Surrogate-model predictions

Formula & Functional & Remark & Work of separation [J/m²] \\
\hline
GdScO$_3$(110) with a Si$_2$N$_2$O(100) overlayer & ML-r²SCAN+rVV10 & - & 2.9 \\
Rb$_2$Se$_3$(110) with a Bi(0001) overlayer & ML-r²SCAN+rVV10 & this method failed a lab check: work of separation & 0.25 \\
TiC(100) with a FeRh(100) overlayer & ML-r²SCAN+rVV10 & - & 4.24 \\
TaS$_2$(0001) with a Hf$_2$Si(101) overlayer & ML-r²SCAN+rVV10 & - & 2.13 \\
R-3m RbNdS2(0001) on P-3m1 SrZn2P2(0001) & ML-r²SCAN+rVV10 & - & 0.33 \\
CoF$_2$(100) with a ZnF$_2$(110) overlayer & ML-r²SCAN+rVV10 & - & 0.76 \\
GaP(100) with a LaMg$_3$(110) overlayer & ML-r²SCAN+rVV10 & this method failed a lab check: work of separation & 2.05 \\
Sr$_2$Sn(001) with a Pd$_4$S(100) overlayer & ML-r²SCAN+rVV10 & this method failed a lab check: work of separation & 2.34 \\